Machine-learning estimates, not calculations

When the Rb2Te(111) [Fm-3m]/MgRh2O4(111) [Fd-3m] interface is calculated with ML-estimated r2SCAN+rVV10, the work of separation W_sep is 1.31 J/m^2.